Machine-learning estimates for real and hypothetical materials (not calculations):

Task: estimate the ML-r2SCAN+rVV10 result for F-43m ZnS(110) on P63mc ZnS(0001)A [4H polytype] (remark: this method failed a lab check).
Answer: work of separation 0.76 J/m²

Task: estimate the ML-r2SCAN+rVV10 result for R-3c NdAlO3(10-14) on Pm-3m LaAlO3(110) (remark: this method failed a lab check).
Answer: work of separation 3.88 J/m²

Task: estimate the ML-r2SCAN+rVV10 result for the Tb(0001) [P6$_3$/mmc]/InGaSb$_2$(100) [P$\bar{4}$m2] [zincblende (110)] interface (remark: this method failed a lab check).
Answer: work of separation 2.11 J/m²

Task: estimate the ML-r2SCAN+rVV10 result for the Co$_2$FeAl(111) [Fm$\bar{3}$m]/LiTaO$_3$(11$\bar{2}$0) [R3c] interface (remark: this method failed a lab check).
Answer: work of separation 1.83 J/m²